Estimates for ideal, clean interfaces

ML-r2SCAN+rVV10 run on HfB2(0001) [P6/mmm] on top of Sr3Ti2O7(001) [I4/mmm] (remark: this method failed a lab check: work of separation) finished: work of separation = 1.51 J/m²
ML-r2SCAN+rVV10 run on Al(111) [Fm-3m] on top of ZnTe(111)A [F-43m] (remark: this method failed a lab check: work of separation) finished: work of separation = 0.6 J/m²
ML-r2SCAN+rVV10 run on TbHg(100) [Pm-3m] on top of YNi2(100) [Fd-3m] finished: work of separation = 3.28 J/m²
ML-r2SCAN+rVV10 run on Ta(100) [Im-3m] on top of PdHg(101) [P4/mmm] finished: work of separation = 3.34 J/m²
ML-r2SCAN+rVV10 run on Pt(111) on VN(110) (rock salt structure) (remark: this method has passed no lab check, and failed one on pairs that react) finished: work of separation = 3.41 J/m²
ML-r2SCAN+rVV10 run on K(100) [Im-3m] on top of Ru(0001) [P63/mmc] finished: work of separation = 1.27 J/m²
ML-r2SCAN+rVV10 run on TiSi2(010) [Cmcm] on top of Ni3Se2(01-12) [R32] finished: work of separation = 2.3 J/m²
ML-r2SCAN+rVV10 run on Pm-3n Nb3Ge(111) on R-3m Pt2Te3(0001) finished: work of separation = 2.26 J/m²
ML-r2SCAN+rVV10 run on Ta4AlC3(0001) [P63/mmc] on top of BaO(100) [Fm-3m] (remark: this method failed a lab check: work of separation) finished: work of separation = 1.13 J/m²
ML-r2SCAN+rVV10 run on Fm-3m KBr(100) on Fm-3m RbH(100) finished: work of separation = 0.18 J/m²
ML-r2SCAN+rVV10 run on I41/amd Mo2N(001) on P-3m1 Ba3MgNb2O9(01-11) (remark: this method failed a lab check: work of separation) finished: work of separation = 3.06 J/m²
ML-r2SCAN+rVV10 run on Pt(111) [Fm-3m] on top of SrTiN2(001) [P4/nmm] (remark: this method failed a lab check: work of separation) finished: work of separation = 1.54 J/m²
ML-r2SCAN+rVV10 run on Cmcm TiSi2(021) on P21212 Pd7Se4(010) finished: work of separation = 2.86 J/m²
ML-r2SCAN+rVV10 run on Pnma TiSi(210) on I-43d Cu15Si4(100) finished: work of separation = 2.63 J/m²
ML-r2SCAN+rVV10 run on Pm-3n Nb3Sn(110) on P63/mmc Nb2AlC(0001) finished: work of separation = 4.43 J/m²
ML-r2SCAN+rVV10 run on Mo3B2(100) [P4/mbm] on top of BaPd(111) [Cmcm] finished: work of separation = 2.72 J/m²
ML-r2SCAN+rVV10 run on B13C2(01-12) [R-3m] on top of Hf(10-10) [P63/mmc] finished: work of separation = 5.68 J/m²
ML-r2SCAN+rVV10 run on P4/mcc TaTe4(100) on P63/mmc Hf(0001) finished: work of separation = 2.02 J/m²
ML-r2SCAN+rVV10 run on film of Y(0001) on Si3N4(10−10) (α-silicon nitride type) (remark: this method failed its lab check) finished: work of separation = 3.57 J/m²
ML-r2SCAN+rVV10 run on TiSb2(110) [I4/mcm] on top of La(111) [Fm-3m] finished: work of separation = 2.34 J/m²
ML-r2SCAN+rVV10 run on W(100) [Pm-3n] on top of Ti6Ge5(010) [Ibam] finished: work of separation = 4.65 J/m²
ML-r2SCAN+rVV10 run on CuS(0001) [P63/mmc] on top of TaIr3(111) [Pm-3m] finished: work of separation = 2.6 J/m²
ML-r2SCAN+rVV10 run on TaSb2(20-1) [C2/m] on top of Pb(111) [Fm-3m] finished: work of separation = 1.02 J/m²
ML-r2SCAN+rVV10 run on LiZnP(110) [F-43m] on top of InN(11-20) [P63mc] finished: work of separation = 1.06 J/m²
ML-r2SCAN+rVV10 run on BaNbO3(110) [Pm-3m] on top of PbTiO3(100) [P4mm] (remark: this method failed a lab check: work of separation) finished: work of separation = 2.15 J/m²
ML-r2SCAN+rVV10 run on GaAs(111)B [F-43m] on top of GaP(111)A [F-43m] finished: work of separation = 2.57 J/m²
ML-r2SCAN+rVV10 run on Ca3WO6(010) [P21/c] on top of AlAs(110) [F-43m] finished: work of separation = 1.86 J/m²
ML-r2SCAN+rVV10 run on YPd3(100) [Pm-3m] on top of Gd3BiO3(100) [C2/m] (remark: this method failed a lab check: work of separation) finished: work of separation = 2.26 J/m²
ML-r2SCAN+rVV10 run on K2Te(110) [Fm-3m] on top of Li3NbO4(110) [I-43m] finished: work of separation = 0.52 J/m²
ML-r2SCAN+rVV10 run on NbIr3(100) [Pm-3m] on top of ZrO2(110) [Fm-3m] (remark: this method failed a lab check: work of separation) finished: work of separation = 2.35 J/m²
ML-r2SCAN+rVV10 run on Hf2S(0001) [P63/mmc] on top of BaTiO3(100) [P4mm] (remark: this method failed a lab check: work of separation) finished: work of separation = 3.32 J/m²
ML-r2SCAN+rVV10 run on NiB(010) [Cmcm] on top of Ba3P4(110) [Fdd2] (remark: this method failed a lab check: work of separation) finished: work of separation = 1.23 J/m²